We used a machine-learned model to estimate what the named method would give for every value below; these are not calculations or measurements. Some random noise has been added.

Estimated HSE06 | an interstitial Cr atom and one Y atom in place of a host Si atom on neighbouring sites in silicon | pair stabilization energy (energy saved by combining two neutral defects into a neutral complex) | 1.8 eV
Next is a dopant-vacancy complex of composition SnCV in silicon, where estimated HSE06 puts the total association energy (energy released when the vacancy and all dopants come together, all species neutral) at 1.8 eV.
For the first-neighbour pair formed by F at an interstitial site and a single Cl interstitial in Si, we find the estimated HSE06 pairing energy (isolated neutral defects minus neutral pair, positive if bound) to be 0.6 eV.
In this work, the defect binding energy (pair and separate parts all uncharged, positive means bound) for H at an interstitial site paired with vanadium on a host lattice site at nearest-neighbour distance in silicon at the estimated HSE06 level is about 1.5 eV.
For the defect binding energy (pair and separate parts all uncharged, positive means bound) for the B_Si substitutional defect next to the Co_i defect in SiGe (F-43m), the estimated HSE06 value is 1.36 eV.
Density functional theory with estimated HSE06 puts the total vacancy-dopant binding energy for a vacancy with one Zn and two As on neighbouring lattice sites in Ge (remark: all defects neutral) at 3.71 eV.
